Output of a DFT surrogate for known or invented materials (not calculations).

ML-HSE06 + SOC gives ZnxCd1−xSe (x = 0.3125)/HgxCd1−xSe (x = 0.6875) (substrate: GaSb(110)) (remark: this method failed a lab check) a conduction-band offset (Hg0.6875Cd0.3125Se minus Zn0.3125Cd0.6875Se) of -0.80 eV.
ML-HSE06 + SOC predicts that AlxGa1−xAs (x = 0.875)/AlAs1−xSbx (x = 0.1875) (substrate: InP(110)) (remark: this method failed a lab check) has a conduction-band offset (AlAs0.8125Sb0.1875 minus Al0.875Ga0.125As) of 0.07 eV.